At the ML-DFT-r2SCAN level, melt-quenched amorphous Co0.41Fe0.32Mo0.1B0.17 (remark: a learned potential made the glass) shows a ρ of 8.25 g/cm^3. At the ML-DFT-r2SCAN level, Ga2AlP3 [Cc] shows a predicted bandgap energy of 1.85 eV. At the ML-r2SCAN+D4 level, the (001) surface of Li2HgGeTe4 [I-42m] shows a VBM depth below vacuum of 4.83 eV. At the ML-DFT-r2SCAN level, the (100) facet of orthorhombic beryllium thorium nitride BeThN2 [Pna2_1, no. 33] shows a VBM depth below vacuum of 3.42 eV. At the ML-DFT-r2SCAN level, monoclinic ordered Cd0.125Zn0.875O [Cm, no. 8] shows an isotopically pure average lattice thermal conductivity at room temperature (r2SCAN, BTE) of 16.5 W m-1 K-1. According to an ML model of the study of adsorption in HSE06+D4 (starting from r2SCAN+rVV10's structures), the (0001) surface of Y8CSe3S3 [R-3m] has a H adsorption energy (HSE06+D4) of -1.42 eV. According to ML-DD-RSH-CAM, the S_O defect in hexagonal lithium tantalum oxide LiTaO2 [P6_3/mmc, no. 194] (remark: further charges may be stable) has a transition level ε(+1/0) measured from the VBM of 0.01 eV. According to ML-r2SCAN+rVV10 with HSE06 band edges, ZrSi2-type HfGe2 (010) on cubic CuI (110), lattice match 2 (remark: this method failed a lab check) has an n-SBH of 1.49 eV.